Output of a DFT surrogate for materials that may not exist:

[ML-DFT-r2SCAN] TiAl2 contact to GaN(0001): areal energy density of the interface = -0.64 J/m²
[ML-DFT-HSE06] a-Ge–As–Sb–Se (17 at.% Ge, 12 at.% As, 20 at.% Sb and 51 at.% Se) (remark: a learned potential made the glass): estimated bandgap energy with band tails omitted = 1.85 eV
[ML-DFT-r2SCAN] Nb2S (space group P-31m): average linear thermal expansivity at room temperature = 8.1 ppm/K
[ML-r²SCAN+rVV10] InSr2Cl5 (space group I4/mcm), (213) surface: surface formation energy = 0.36 J/m²
[ML-DFT-r2SCAN] Ba3NI3 (space group C2/m): hole effective mass m_h* = 6.2 mₑ
[ML-PBEsol + spin-orbit coupling] Sn4BiS5 (space group I4): room-temperature resistivity = 72 micro-ohm cm
[ML-DFT-r2SCAN] WAl2Se6 (space group P42/mnm), (110) face, from the bulk band edges: valence band maximum below the vacuum level = 5.76 eV
[ML-r²SCAN+rVV10] amorphous hafnium titanium phosphorus oxide (Ti/(Hf+Ti+P) = 0.12, P/(Hf+Ti+P) = 0.08) (remark: a learned potential made the glass): energy of formation = -3.57 eV atom⁻¹
[ML-r²SCAN+rVV10 with HSE06 band edges] tetragonal TaAs(103)/orthorhombic FeP2(101) contact (remark: this method failed a lab check): electron Schottky barrier = 0.65 eV
[ML-DFT-r2SCAN] crystalline Ti3HfC4 on amorphous HfO2 with 2 O/nm² between them (remark: a learned potential made the glass; this method failed a lab check): effective workfunction Φ_eff = 3.58 eV
[ML-DFT-r2SCAN] amorphous Sb76Mg24 oxide (remark: a learned potential made the glass): ΔE_f = -2.05 eV atom⁻¹
[ML-r²SCAN and r²SCAN+rVV10] C16H6O8Po2 (space group C2/m): static dielectric constant κ = 6.6